# Neural-network predictions for possibly hypothetical materials

ML-HSE06 with spin–orbit coupling run on interface of InGaAs (In content 25%) with InAlAs (In content 18.75%), coherently strained to (001)-oriented InP (remark: this method failed a lab check) finished: barrier height for electrons going from In0.25Ga0.75As to In0.1875Al0.8125As = 0.7 eV
ML-DFT-r2SCAN run on ErAs/Si (100) Schottky junction finished: areal energy density of the interface = 1.3 J m-2